compound & symmetry & system & theory & remark & result \\
\hline
P1 S4 Yb1 & I41/acd & B atom occupying a S lattice site (B_{S}), under the most favorable growth conditions for the defect & ML-r2SCAN with HSE06 band edges & further charges may be stable & ΔH_f (E_F = E_VBM + E_g/2) 2.9 eV \\
Eu1 La1 Mg4 & F-43m & - & ML-r2SCAN+rVV10 & - & formation energy -0.1 eV per atom \\